Machine-learning estimates, not calculations

* wurtzite BeO, boron dopant on a beryllium site paired with a molybdenum dopant on a beryllium site: estimated HSE06 binding energy Eb for (B_Be–Mo_Be)^{3+} formed from B_Be^{+} + Mo_Be^{2+} (positive means attraction) -1.21 eV
* CaF2 (space group #225), indium dopant on a calcium site paired with a sulfur dopant on a fluorine site: surrogate HSE06 (remark: shallow levels aren't counted) trap level Et − Ev (0/+) 3.66 eV
* C (space group #227), boron substitutional paired with the sodium interstitial: ML-estimated HSE06 binding energy Eb for neutral defects (positive means attraction) 6.55 eV
* rutile SnO2 (space group P42/mnm), In on Sn's site next to S on O's site: ML-estimated HSE06 (remark: shallow levels aren't counted) trap level Et − Ev (3+/5+) 0.98 eV
* anatase TiO2 (space group I41/amd), vacancy of O next to interstitial Cr: estimated HSE06 binding energy Eb for (Va_O–Cr_i)^{6+} formed from Va_O^{2+} + Cr_i^{4+} (positive means attraction) -0.35 eV
* monoclinic ZrO2 (space group #14), barium dopant on a zirconium site paired with a silicon dopant on an oxygen site: ML-predicted HSE06 binding energy Eb for (Ba_Zr–Si_O)^{2+} formed from Ba_Zr^{2-} + Si_O^{4+} (positive means attraction) 3.05 eV
* cubic BAs (space group #216), nitrogen dopant on an arsenic site paired with a vacant boron site: ML-estimated HSE06 binding energy Eb for EF = Ev + Eg/2 (positive means attraction) 1.11 eV
* Ga2O3 (space group #12), platinum interstitial migration, β-phase, +1 charge state: estimated r2SCAN migration barrier 0.62 eV
* Al2O3 (space group #167), carbon interstitial migration, corundum, +2 charge state: ML-predicted r2SCAN migration barrier 3.08 eV
* cuprite Cu2O, molybdenum dopant on a copper site paired with a niobium dopant on a copper site: ML-HSE06 (remark: shallow levels aren't counted) trap depth Ec − Et (+/2+) 1.07 eV
* InGaZnO4 (space group P2/m), Lu on In's site next to Sc on In's site, an ordered alloy: ML-predicted HSE06 binding energy Eb for (Lu_In–Sc_In)^{+} formed from Lu_In^{+} + Sc_In^{0} (positive means attraction) 0.15 eV
* SrTiO3 (space group I4/mcm), In migration by the interstitial mechanism, tetragonal, charge +1: surrogate r2SCAN migration barrier 1.09 eV
* beta-Si3N4 (space group P63/m), Mg on Si's site next to Sn on Si's site: ML-estimated HSE06 binding energy Eb for (Mg_Si–Sn_Si)^{+} formed from Mg_Si^{0} + Sn_Si^{0} + h⁺ (positive means attraction) 0.39 eV
* c-Si, manganese interstitial paired with the nickel interstitial: ML-predicted HSE06 binding energy Eb for EF = Ev + Eg/2 (positive means attraction) 0.32 eV
* α-SnO, arsenic dopant on an oxygen site paired with a gallium dopant on a tin site: estimated HSE06 (remark: shallow levels aren't counted) trap level Et − Ev (-/0) 0.57 eV
* h-BN (space group P63/mmc), As on N's site next to C on N's site: surrogate HSE06 binding energy Eb for EF = Ev + Eg/2 (positive means attraction) 0.19 eV
* monoclinic HfO2 (space group P21/c), C on O's site next to Fe on Hf's site: surrogate HSE06 binding energy Eb for (C_O–Fe_Hf)^{0} formed from C_O^{+} + Fe_Hf^{-} (positive means attraction) 2.11 eV
* rhombohedral perovskite LaAlO3, carbon dopant on an oxygen site paired with a germanium dopant on an aluminum site: ML-estimated HSE06 binding energy Eb for (C_O–Ge_Al)^{+} formed from C_O^{0} + Ge_Al^{+} (positive means attraction) 0.57 eV
* hexagonal La2O3 (space group P-3m1), Ca on La's site next to Cl on O's site: ML-predicted HSE06 (remark: shallow levels aren't counted) trap level Et − Ev (0/2+) 0.74 eV
* HfSiO4 (space group I41/amd), N migration by the vacancy mechanism, zircon-type, on O's site, paired with a vacancy of O, charge 0: surrogate r2SCAN migration barrier 3.22 eV
* GaAs (space group #216), sulfur interstitial migration, zinc-blende, -2 charge state: ML-estimated r2SCAN migration barrier 1.1 eV
* GeO2 (space group #152), carbon interstitial migration, α-quartz, +2 charge state: surrogate r2SCAN migration barrier 1.35 eV
* Si2N2O (space group Cmc21), C on Si's site next to interstitial Na: surrogate HSE06 (remark: shallow levels aren't counted) trap depth Ec − Et (2-/-) 0.32 eV
* wurtzite AlN (space group P63mc), Re on Al's site next to Ti on Al's site: ML-estimated HSE06 (remark: shallow levels aren't counted) trap level Et − Ev (-/0) 4.43 eV
* MgO (space group #225), gallium dopant on a magnesium site paired with the copper interstitial: surrogate HSE06 binding energy Eb for (Ga_Mg–Cu_i)^{2+} formed from Ga_Mg^{+} + Cu_i^{+} (positive means attraction) -0.24 eV
* ZnTe (space group F-43m), Ge migration by the interstitial mechanism, zinc-blende, charge 0: surrogate r2SCAN migration barrier 0.56 eV
* α-quartz SiO2 (space group #154), niobium dopant on a silicon site paired with a tin dopant on a silicon site: surrogate HSE06 binding energy Eb for (Nb_Si–Sn_Si)^{-} formed from Nb_Si^{-} + Sn_Si^{0} (positive means attraction) 0.94 eV
* 4H-SiC (space group #186), cadmium dopant on a carbon site paired with a gallium dopant on a silicon site: ML-HSE06 binding energy Eb for neutral defects (positive means attraction) 1.63 eV
* bixbyite In2O3 (space group #206), calcium dopant on an indium site paired with a nitrogen dopant on an oxygen site: ML-estimated HSE06 (remark: shallow levels aren't counted) trap level Et − Ev (2+/3+) 1.23 eV
* 2H-WS2 (space group #194), copper dopant on a tungsten site paired with a tantalum dopant on a tungsten site: ML-HSE06 binding energy Eb for (Cu_W–Ta_W)^{0} formed from Cu_W^{0} + Ta_W^{-} + h⁺ (positive means attraction) 0.31 eV
* zinc-blende GaP (space group F-43m), Ta on Ga's site next to interstitial H: estimated HSE06 binding energy Eb for (Ta_Ga–H_i)^{0} formed from Ta_Ga^{+} + H_i^{-} (positive means attraction) 1.14 eV
* zinc-blende ZnSe (space group F-43m), Cl on Se's site next to Ta on Zn's site: ML-predicted HSE06 binding energy Eb for (Cl_Se–Ta_Zn)^{+} formed from Cl_Se^{+} + Ta_Zn^{0} (positive means attraction) 0.31 eV